Task: estimate the ML-DFT-r2SCAN result for B₄As₃P (I-42m, no. 121).
Answer: predicted least direct gap with spin-orbit coupling 1.46 eV

Task: estimate the ML-r2SCAN+rVV10 result for SrI2F12 (P-4m2).
Answer: predicted least direct gap with spin-orbit coupling 4.73 eV

Task: estimate the ML-DFT-HSE06 result for PtTeS₄ (C2/m, no. 12).
Answer: predicted least direct gap with spin-orbit coupling 1.11 eV

Task: estimate the ML-r2SCAN+rVV10 result for NiTl₂Br₃F (Amm2, no. 38).
Answer: predicted least direct gap with spin-orbit coupling 1.58 eV

Task: estimate the ML-DFT-r2SCAN result for SnMg₄F₁₀ (R-3m, no. 166).
Answer: predicted least direct gap with spin-orbit coupling 4.65 eV

Q: What does ML-DFT-r2SCAN give for HfThN₂O (P2₁/m, no. 11)?
A: The predicted least direct gap with spin-orbit coupling is 2.40 eV.

Task: estimate the ML-GW (G0W0@r2SCAN) result for Cd₂Hg₂MgS₅ (Pbcm, no. 57).
Answer: predicted least direct gap with spin-orbit coupling 2.00 eV

Q: What does ML-DFT-HSE06 give for Mg₂K₂SbAs (P-6m2, no. 187)?
A: The predicted least direct gap with spin-orbit coupling is 1.17 eV.

Q: What does ML-r2SCAN+rVV10 give for K3GaBi2 (Ibam)?
A: The predicted least direct gap with spin-orbit coupling is 0.15 eV.

Q: What does ML-DFT-r2SCAN give for UCeRb₂O₆ (Fm-3m, no. 225)?
A: The predicted least direct gap with spin-orbit coupling is 1.71 eV.

Task: estimate the ML-r2SCAN+rVV10 result for Au₂RaF₁₂ (P-4m2, no. 115).
Answer: predicted least direct gap with spin-orbit coupling 2.34 eV

Task: estimate the ML-r2SCAN+rVV10 result for Na₄KBr₅ (C2/m, no. 12).
Answer: predicted least direct gap with spin-orbit coupling 4.74 eV

Q: What does ML-r2SCAN+rVV10 give for Tl₂SbCl₅ (C2, no. 5)?
A: The predicted least direct gap with spin-orbit coupling is 2.44 eV.

Task: estimate the ML-DFT-r2SCAN result for BaSbO2I (R-3m).
Answer: predicted least direct gap with spin-orbit coupling 3.04 eV

Task: estimate the ML-r2SCAN+rVV10 result for LiYTeS (Cmm2, no. 35).
Answer: predicted least direct gap with spin-orbit coupling 1.74 eV

Q: What does ML-DFT-r2SCAN give for AuRhK₂H₆ (I4/mmm, no. 139)?
A: The predicted least direct gap with spin-orbit coupling is 1.63 eV.

Q: What does ML-DFT-HSE06 give for C₁₆H₁₀F₄I₂Re₆O₂ (P-1, no. 2)?
A: The predicted least direct gap with spin-orbit coupling is 2.10 eV.

Task: estimate the ML-r2SCAN+rVV10 result for ScTlFr₂Cl₆ (Fm-3m, no. 225).
Answer: predicted least direct gap with spin-orbit coupling 3.76 eV

Q: What does ML-DFT-HSE06 give for RaPtB₂O₆ (R-3m, no. 166)?
A: The predicted least direct gap with spin-orbit coupling is 3.67 eV.

Q: What does ML-DFT-HSE06 give for C18H18O4S2 (C2)?
A: The predicted least direct gap with spin-orbit coupling is 3.75 eV.

Q: What does ML-r2SCAN+rVV10 give for BiRbGeTe₃ (P3m1, no. 156)?
A: The predicted least direct gap with spin-orbit coupling is 0.77 eV.

Task: estimate the ML-r2SCAN+rVV10 result for Np₂UK₂Se₆ (C2/m, no. 12).
Answer: predicted least direct gap with spin-orbit coupling 0.60 eV

Task: estimate the ML-GW (G0W0@r2SCAN) result for zinc gallium selenide (ZnGa₂Se₄) (I-4, no. 82).
Answer: predicted least direct gap with spin-orbit coupling 2.75 eV

Task: estimate the ML-DFT-HSE06 result for La4Cu(TeO3)5Cl3 (C2).
Answer: predicted least direct gap with spin-orbit coupling 2.91 eV